Estimates from a network trained on simulations for possibly hypothetical materials (not simulated directly)

- orthorhombic GeB2O4 (space group Pna21): ML-DFT (r2SCAN) E_f -2.13 eV/atom
- tetragonal GaWScO6 (space group P42nm), calculated at 300 K: ML-DFT (r2SCAN) lattice thermal conductivity κl in the absence of isotopic disorder 7.4 W/mK
- orthorhombic LaPtAu (space group Pmma): ML-hybrid DFT (HSE06) predicted band gap 0.00 eV
- rhombohedral RbCrSeS (space group R3m): ML-DFT (r2SCAN) mh 2.66 m₀
- P4/mmm FePt (001)/Pa-3 PtP2 (100) interface: ML-r2SCAN+rVV10 (remark: this method failed a lab check) work of separation per unit area 3.66 J m-2
- YB12 in contact with Ge (100): ML-DFT (r2SCAN) interface energy per unit area 1.55 J m-2
- cubic Y2AgIn2(110) (space group P-43n): ML-DFT (r2SCAN) workfunction 3.76 eV
- monoclinic MgTi2Pb2O5 (space group C2/m): ML-r2SCAN+U E_f -2.44 eV/atom
- monoclinic Cs8Ba8Te3Se9 (space group Cc): ML-r2SCAN+rVV10 incompressibility 24.3 GPa
- orthorhombic WReSi4(110) (space group Cmmm): ML-DFT (r2SCAN) surface energy σ 2.16 J m-2
- non-crystalline B0.43Ba0.25La0.18Si0.14O0.75N0.46: ML-r2SCAN+rVV10 (remark: a learned potential made the glass) elastic modulus 55 GPa
- monoclinic Cs8Ce3In7TeAs13 (space group Cc): ML-r2SCAN+rVV10 E_f -0.79 eV/atom
- Ti host with Mo solute at T = 400 K: ML-DFT (r2SCAN) Gibbs free energy of grain boundary segregation -0.39 eV
- non-crystalline Se91Sn9: ML-r2SCAN+rVV10 (remark: a learned potential made the glass) ρ 4.38 g/cm^3
- Cu2ZnSnTe2Se2 (space group C2), neutral Se vacancy, Se-rich: ML-r2SCAN+rVV10 energy of formation 2.07 eV
- rhombohedral MgScAlO4(11-20) (space group R3m): ML-r2SCAN+rVV10 surface energy σ 1.63 J m-2
- GaAs1−xPx (x = 0.1875)–GaAs heterointerface, pseudomorphic on InP(110): ML-HSE06 + spin-orbit coupling (remark: this method failed a lab check) conduction band lineup (GaAs measured from GaAs0.8125P0.1875) -0.05 eV
- In3Ge2Mo6C4 (space group P-3m1), (01-17) surface: ML-RPBE RPBE-calculated adsorption energy E_ads for OH -0.46 eV
- R-3m BaNiF6 (10-10)/P42/mnm MgF2 (100) interface: ML-r2SCAN+rVV10 with HSE06 band edges valence band lineup (BaNiF6 measured from MgF2) 0.00 eV
- cubic ZrAuIn (space group F-43m), copper at the indium position, growth conditions most conducive to defect formation: ML-r2SCAN with HSE06 band edges (remark: further charges may be stable) energy of defect formation with the Fermi level at the gap centre 2.28 eV
- monoclinic K8Sc2Br4Cl4O3 (space group Cm), calculated at 300 K: ML-r2SCAN+rVV10 lattice thermal conductivity κl in the absence of isotopic disorder 0.61 W/mK
- Ag (space group P63/mmc), dilute Ni solute: ML-DFT (r2SCAN) enthalpy of solution from the pure element 0.93 eV
- Ge/Zn0.6875Mg0.3125Se on GaAs(001): ML-HSE06 + spin-orbit coupling (remark: this method failed a lab check) conduction band lineup (Zn0.6875Mg0.3125Se measured from Ge) 0.12 eV
- crystalline Hf3WN4/a-Al2O3: ML-DFT (r2SCAN) (remark: a learned potential made the glass; this method failed a lab check) effective gate work function φm,eff 4.87 eV
- InxGa1−xP (x = 0.0625)–GaAs1−xPx (x = 0.625) heterointerface, pseudomorphic on GaP(001): ML-HSE06 + spin-orbit coupling (remark: this method failed a lab check) conduction band lineup (GaAs0.375P0.625 measured from In0.0625Ga0.9375P) 0.00 eV
- hexagonal YIn2SnPt4 (space group P-6m2): ML-DFT (r2SCAN) E_f -0.84 eV/atom
- orthorhombic TiCuSn (space group Pnma): ML-DFT (r2SCAN) E_f -0.21 eV/atom
- orthorhombic Mg4Be3Zn3Te2S8 (space group Pbcm): ML-r2SCAN+rVV10 CBM effective mass 0.44 m₀
- non-crystalline Se55Ga23As22: ML-r2SCAN+D3 (remark: a learned potential made the glass) per-atom formation energy -0.33 eV/atom
- rhombohedral Ba2PrGa8Au8 (space group R-3c): ML-DFT (r2SCAN) resistivity ρ at 300 K 56 μΩ·cm
- orthorhombic Sc2Zn3AgAs2Pd (space group Immm): ML-DFT (r2SCAN) E_f -0.63 eV/atom
- rhombohedral Fe8Se4S3O (space group R-3m): ML-DFT (r2SCAN) modulus of rigidity (G) 33.3 GPa